Surrogate-model predictions for known or invented materials.

Calculations on single-layer arsenene/Fe(110) with ML-r2SCAN+rVV10 yield an unrelaxed W_sep of 1.78 J/m^2.
Calculations on In4MnNi2 (P4/mmm) with ML-DFT (r2SCAN) yield a modulus of rigidity of 46.5 GPa.
With ML-HSE06 on a learned potential's paths, we obtain for Cd vacancy hopping in Cd4NdP5Si (I-42d) (ion charge: 2, path: the easiest) a diffusion barrier of 0.76 eV.
With an ML model of a learned potential, we obtain for amorphous Sb97Al3 oxynitride with 10% N a specific mass of 4.88 g/cm^3.
With ML-DFT (r2SCAN), we obtain for a (332)-oriented Mo2V surface (I4/mcm) a work function φ of 4.22 eV.
With ML-DFT (r2SCAN), we obtain for AgPtOSe (Cm) an E_form of -0.35 eV/atom.
With ML-DFT (r2SCAN), we obtain for Cu6Mo7O18Sr (P321) an E_form of -1.69 eV/atom.
Calculations on BCa2Rh6 (Fm-3m) with ML-hybrid DFT (HSE06) yield a predicted energy band gap of 0.00 eV.